## HfN(100)/Bi2Se3 monolayer
ML-r2SCAN+rVV10 with HSE06 band edges results
remark: this method failed a lab check
barrier height Φ_Bn: -0.9 eV

## Zn8VAs3Se4 (Pmn2_1, no. 31)
ML-HSE06 results
estimated E_gap: 0.7 eV

## amorphous Si0.68Al0.16Mg0.1La0.06O1.79
ML-HSE06 results
remark: a learned potential made the glass
estimated electronic gap counting tail states: 5.7 eV

## Ga2AsSb channel with an a-SnO2 dielectric
ML-r2SCAN with hybrid band edges, after melting in r2SCAN results
remark: this method failed a lab check
conduction band step from Ga2AsSb to SnO2: -0.8 eV

## Ag5As3RuO10 (P-1), As on Ag's site, in the growth that favours it most
ML-r2SCAN with HSE06 band edges results
remark: further charges may be stable
midgap formation energy: 2.0 eV

## Al4Cs21Ge4Sb11 (P2_12_12_1, no. 19)
ML-r2SCAN+rVV10 results
modulus of rigidity (G): 7 GPa

## Sc2TiInGa12 (P-42m)
ML-r2SCAN results
plasma energy: 5.2 eV

## scandium(III) sulfide (C2/m, no. 12), Li at an interstitial site (Li_i)
ML-HSE06 results
remark: further charges may be stable
(+/0) thermodynamic transition level above the valence band edge: 1.9 eV